Estimates, from a fitted model

# ML-estimated lattice thermal conductivity [W/(m K)]
Ge2SO, 3.34
Ba2SnSe2S2, 0.80
Im-3 Si6PdRu, 7.2
CaAs8, 1.64
Im-3 Pr0.675La0.225Fe4Sb12, 1.24
Hf0.7Mo1.3P, 8.6
Cu3GeP7, 6.0
NaCdSb0.95As0.05, 0.57
ClS2, 2.06
CoSi0.9Sn0.1, 6.8
La3Sn4Pd4, 1.70
GdAgTe2, 0.72
TbBi4Te7, 0.83